Values estimated by a neural network for known or invented materials (not first-principles results):

When UNb2Se6 (C2/m) is calculated with ML-r2SCAN+rVV10, the plasma frequency ω$_{p}$ is 1.55 eV.